Mg$_3$Te$_2$S(01$\bar{1}$2) surface [P$\bar{3}$m1, no. 164] by ML-r²SCAN+rVV10 => ionization potential 4.79 eV
Cs$_2$KAlO$_3$ (cesium potassium aluminum oxide) [Cmme, no. 67], (001)-oriented surface by ML-r²SCAN => ionization potential 2.27 eV
Mn$_{11}$V$_3$O$_{24}$ (manganese vanadium oxide) [C2, no. 5], (11$\bar{1}$)-oriented surface by ML-r²SCAN => ionization potential 5.74 eV
Y6AlTcI3O21 [I222], (010) surface by ML-r²SCAN+rVV10 => ionization potential 5.42 eV
La$_3$AlVS$_7$ (lanthanum aluminum vanadium sulfide) [P6$_3$, no. 173], (10$\bar{1}$0)-oriented surface by ML-r²SCAN => ionization potential 4.67 eV
MgZn$_4$Te$_5$ (magnesium zinc telluride) [P3m1, no. 156], (01$\bar{1}$8)-oriented surface by ML-r²SCAN+rVV10 => ionization potential 5.57 eV
CsOsH$_2$Br$_8$(001) surface [P$\bar{1}$, no. 2] by ML-r²SCAN+rVV10 => ionization potential 6.51 eV
Sr4P2O [I4/mmm], (001) surface by ML-r²SCAN => ionization potential 3.05 eV
MgHgTeSe(01$\bar{1}$2) surface [R3m, no. 160] by ML-r²SCAN+rVV10 => ionization potential 5.45 eV
AlMo(PO$_4$)$_3$(01$\bar{1}$2) surface [R$\bar{3}$, no. 148] by ML-r²SCAN => ionization potential 8.41 eV
Ga$_2$O$_3$ (gallium oxide) [R$\bar{3}$c, no. 167], (01$\bar{1}$2)-oriented surface by ML-r²SCAN+U+rVV10 => ionization potential 6.97 eV
Mg$_2$AlO$_2$(BO$_3$) [Pbam, no. 55], (010)-oriented surface by ML-r²SCAN => ionization potential 5.56 eV
Tl$_2$MoS$_4$ (thallium molybdenum sulfide) [Pnma, no. 62], (301)-oriented surface by ML-r²SCAN => ionization potential 5.88 eV
C12H4F6 [C2/c], (11-1) surface by ML-r²SCAN+rVV10 => ionization potential 6.60 eV
Ba$_2$ZnMoN$_4$ (barium zinc molybdenum nitride) [Pmmn, no. 59], (021)-oriented surface by ML-r²SCAN => ionization potential 2.92 eV
Y$_2$O$_2$Se(11$\bar{2}$1) surface [P$\bar{3}$m1, no. 164] by ML-r²SCAN => ionization potential 4.93 eV